## ordered YIn0.5Ga0.5Te2 (010) surface (I222, No. 23)
ML-r²SCAN results
ionization energy: 4.63 eV

## K2Mg6Se7 (201) surface (P42/mnm, No. 136)
ML-r²SCAN results
ionization energy: 5.01 eV